Surrogate-model predictions

1. 3C-SiC (F-43m), Al substituting for Si paired with Cl on the C site: surrogate HSE06 binding energy (positive if they attract) (Al_Si(-1) + Cl_C(+1) → Al_Si–Cl_C(0)) 1.37 eV
2. polar orthorhombic HfO2, extra Cr atom between lattice sites immediately neighbouring substitutional W on the Hf site: estimated HSE06 binding energy (positive if they attract) (W_Hf(-2) + Cr_i(-1) → W_Hf–Cr_i(-3)) 1.36 eV